Estimates for ideal, clean interfaces

ML-predicted r²SCAN+rVV10 run on MgF2(101)/PbBr2(001) finished: work of separation W_sep = 0.35 J/m^2
ML-predicted r²SCAN+rVV10 run on R-3m PdCoO2(0001) on I4/mcm Ta5Si3(110) finished: work of separation W_sep = 5.89 J/m^2